Estimates from a network trained on simulations for real and hypothetical materials:

When rhombohedral Mg13O14 (#148) is calculated with ML-r2SCAN, the hole effective mass including the polaron correction is 12.7 m_e.

We ran ML-r2SCAN on Hg6Bi3W2O10F7 (Ima2) and found that its hole effective mass including the polaron correction is 3.8 m_e.

When orthorhombic BiO5ScSr2 (#36) is calculated with ML-r2SCAN, the hole effective mass including the polaron correction is 5.3 m_e.

We ran ML-r2SCAN on In3BN4 (Cm) and found that its hole effective mass including the polaron correction is 1.37 m_e.

We ran ML-r2SCAN on monoclinic AcAlGe6S14Sr2 (#12) and found that its hole effective mass including the polaron correction is 2.60 m_e.

We ran ML-r2SCAN+rVV10 and r2SCAN on orthorhombic O11Sc2Si4 (#20) and found that its hole effective mass including the polaron correction is 10.9 m_e.

We ran ML-r2SCAN on Mg3SiO (Imma) and found that its hole effective mass including the polaron correction is 0.257 m_e.

When CdV2O6 (C2/m) is calculated with ML-r2SCAN, the hole effective mass including the polaron correction is 4.2 m_e.

When Gd4N4Se3 (Amm2) is calculated with ML-r2SCAN, the hole effective mass including the polaron correction is 1.21 m_e.

We ran ML-r2SCAN on tetragonal CaCu2O2 (#141) and found that its hole effective mass including the polaron correction is 2.44 m_e.

We ran ML-r2SCAN+rVV10 and r2SCAN on trigonal BaS3Sr2 (#164) and found that its hole effective mass including the polaron correction is 1.52 m_e.

When tetragonal GaInMnSe4 (#99) is calculated with ML-r2SCAN+rVV10 and r2SCAN, the hole effective mass including the polaron correction is 1.73 m_e.

We ran ML-r2SCAN on tetragonal BaCu2O2 (#141) and found that its hole effective mass including the polaron correction is 2.87 m_e.

When Ag2BeGeSe4 (I-4) is calculated with ML-r2SCAN+rVV10 and r2SCAN, the hole effective mass including the polaron correction is 0.46 m_e.

We ran ML-r2SCAN on monoclinic Ag3CsSe2 (#12) and found that its hole effective mass including the polaron correction is 1.29 m_e.

When Ag2CdGeSe4 (I-42m) is calculated with ML-r2SCAN, the hole effective mass including the polaron correction is 0.62 m_e.

When monoclinic Cd2Mg2SSe3 (#5) is calculated with ML-r2SCAN+rVV10 and r2SCAN, the hole effective mass including the polaron correction is 1.14 m_e.

When monoclinic In3Li3NO7Te2Y3 (#12) is calculated with ML-r2SCAN, the hole effective mass including the polaron correction is 1.75 m_e.

We ran ML-r2SCAN on Ho4O4Te3 (Amm2) and found that its hole effective mass including the polaron correction is 0.63 m_e.

We ran ML-r2SCAN on tetragonal ordered Cd0.25Zn0.75Se (#121) and found that its hole effective mass including the polaron correction is 0.66 m_e.

When orthorhombic Hf5N9OY3 (#57) is calculated with ML-r2SCAN, the hole effective mass including the polaron correction is 0.92 m_e.

When InGa2As3 (Cc) is calculated with ML-r2SCAN+rVV10 and r2SCAN, the hole effective mass including the polaron correction is 0.307 m_e.

When tetragonal Na2O2SeTeY2 (#82) is calculated with ML-r2SCAN, the hole effective mass including the polaron correction is 1.64 m_e.

We ran ML-r2SCAN on tetragonal Cs3H5Zn (#140) and found that its hole effective mass including the polaron correction is 1.37 m_e.